ML estimates:

Within ML-r2SCAN+rVV10 with HSE06 band edges, N on S's site in Bi2TeS2 [R3m] (remark: further charges may be stable) is found to have a trap level E_t − E_v (0/-) of 0.13 eV.

Within ML-HSE, Tb substituting for Sc in YScCS [P63mc] (remark: further charges may be stable; 4f levels left out) is found to have a trap level E_t − E_v (0/-) of 1.28 eV.

Al substituting for Hf in Cu2HfTe2Se [C2/m] was studied in ML-r2SCAN with HSE06 band edges (remark: further charges may be stable), where its trap level E_t − E_v (0/-) equals 0.01 eV.

Within ML-HSE, N substituting for O in Bi2(SeO3)2(SeO4) [C2/c] (remark: further charges may be stable) is found to have a trap level E_t − E_v (0/-) of 1.92 eV.

A Na antisite on the Cs site in elpasolite Cs2NaErBr6 was studied in ML-r2SCAN+rVV10 with HSE06 band edges (remark: further charges may be stable; 4f levels left out), where its trap level E_t − E_v (0/-) equals 5.29 eV.

Te vacancy in CdTe [Pm-3n] was studied in ML-r2SCAN+rVV10 with HSE06 band edges (remark: further charges may be stable), where its trap level E_t − E_v (0/-) equals 1.44 eV.

Co substituting for In in AgInSnS4 [I-4] was studied in ML-r2SCAN with HSE06 band edges (remark: further charges may be stable), where its trap level E_t − E_v (0/-) equals 1.05 eV.

Cu substituting for Be in beta-BeO was studied in ML-HSE (remark: further charges may be stable), where its trap level E_t − E_v (0/-) equals 4.06 eV.

Ti substituting for P in AlGeP [P3m1] was studied in ML-HSE (remark: further charges may be stable), where its trap level E_t − E_v (0/-) equals 0.58 eV.

Within ML-r2SCAN with HSE06 band edges, Ni substituting for Sn in LiBe2Ag3Sn2Se8 [P-1] (remark: further charges may be stable) is found to have a trap level E_t − E_v (0/-) of 0.54 eV.

N on O's site in LuBiO3 [C2/c] was studied in ML-HSE (remark: further charges may be stable), where its trap level E_t − E_v (0/-) equals 1.65 eV.

Within ML-HSE, Nb on Hf's site in CaHf2Al4CuO12 [Cm] (remark: further charges may be stable) is found to have a trap level E_t − E_v (0/-) of 3.87 eV.

A native P interstitial in ordered AlSb0.125P0.875 [F-43m] was studied in ML-HSE (remark: further charges may be stable), where its trap level E_t − E_v (0/-) equals 1.11 eV.

A vacant O site in NaGeSbO5 [C2/c] was studied in ML-HSE (remark: further charges may be stable), where its trap level E_t − E_v (0/-) equals 3.99 eV.

A native O interstitial in ZnSi4O9 [P321] was studied in ML-DD-RSH-CAM (remark: further charges may be stable), where its trap level E_t − E_v (0/-) equals 5.53 eV.

Ni on Al's site in AgAlSe2 [I-42d] was studied in ML-r2SCAN with HSE06 band edges (remark: further charges may be stable), where its trap level E_t − E_v (0/-) equals 0.96 eV.